Ba3CdCoO6 (C2/c) by ML-r2SCAN+U => zero-point vibrational energy 49 meV atom⁻¹
Dy2CoC4 (Ibam) by ML-DFT (r2SCAN) => T_Debye 422 K
CaYZn2 (Fm-3m) by ML-DFT (r2SCAN) => average sound velocity 3.0 km/s
NbFe2Ni2 (I4/mmm) by ML-DFT (r2SCAN) => elastic stiffness C13 144 GPa
CsSmZnS3 (Cmcm) by ML-r2SCAN and r2SCAN+rVV10 => optical anisotropy Δn 0.28
Y2Mn3AgIr2S2O11 (P-3m1) by ML-r2SCAN shifted to the HSE06 gap => predicted absorption onset relative to the band gap 0.22 eV
UNpTi (P-6m2) by ML-DFT (r2SCAN) => electronic density of states at the Fermi level N(EF) 1.0 per eV per atom
C16H15ClN4O2 (P-1) by ML-r2SCAN+rVV10 => electron density-of-states effective mass 8 m₀
C6H15NO4 (C2) by ML-DFT (r2SCAN) => intensity of the strongest infrared line 2110 km/mol
Ca2Ni5C3 (P4/mbm) by ML-DFT (r2SCAN) => electronic density of states at the Fermi level N(EF) 0.51 per eV per atom
Y2Mg2O5 (P-3m1) by ML-DFT (r2SCAN) => energy offset of the second conduction band from the first 0.9 eV
Au5SiSb (P4/mmm) by ML-DFT (r2SCAN) => ε2^inter(1 eV) 43